Learned estimates of DFT results for known or invented materials

When Sr2Zn2B6O13 [P-1] is calculated with ML-hybrid DFT (HSE06), the estimated Eg is 6.14 eV.
We ran ML-r²SCAN+rVV10 with HSE06 band edges on the Ag(111)–paratellurite-type TeO2(101) interface and found that its Schottky barrier to the conduction band is 1.37 eV.
When CoTl on amorphous HfO2 is calculated with ML-DFT (r2SCAN) (remark: a learned potential made the glass; this method failed a lab check), the effective work function is 3.95 eV.
When GaAs(001) covered by RhBi is calculated with ML-DFT (r2SCAN), the interface energy E_int is 0.61 J/m^2.